{"compound": "Ga4TiO8", "space_group": "C2/m", "system": "at 300 K", "method": "ML-r2SCAN meta-GGA", "isotope-pure lattice thermal conductivity (LTC) [W m-1 K-1]": 9.4}
{"compound": "AlTe", "space_group": "C2/m", "system": "at a temperature of 300 K", "method": "ML-r2SCAN+rVV10", "isotope-pure lattice thermal conductivity (LTC) [W m-1 K-1]": 7.1}